| Compound | Space group | System | Functional | Result |
|---|---|---|---|---|
| lanthanum silver silicide La4Ag3Si | P4/mmm | - | ML-r2SCAN | reflectance at 633 nm 53.9 % |
| Ca8Si3Ag4TeRh2 | P4/mmm | - | ML-r2SCAN | formation energy with SOC -0.61 eV atom⁻¹ |
| bismuth oxide Bi2O5 | C2/c | calculated at 300 K | ML-r2SCAN | frequency below which phonons contribute 50% of κL 50.7 1/cm |
| yttrium gallium fluoride YGaF6 | R-3 | calculated at 300 K | ML-r²SCAN+U | lattice thermal diffusivity 0.95 mm²/s |